Estimates for ideal, clean interfaces

## cubic ZrO2(110) covered by PtO2(010)
estimated r²SCAN+rVV10 results
ideal work of separation (W_sep): 1.04 J/m^2

## trigonal SiO2(01-11) covered by GdSb(100)
estimated r²SCAN+rVV10 results
remark: this method failed a lab check: work of separation
ideal work of separation (W_sep): 1.54 J/m^2

## BaZnO2(10-10) covered by HfSi(001)
estimated r²SCAN+rVV10 results
remark: this method failed a lab check: work of separation
ideal work of separation (W_sep): 2.66 J/m^2

## CuTe(001) covered by hexagonal Co(0001)
estimated r²SCAN+rVV10 results
ideal work of separation (W_sep): 1.12 J/m^2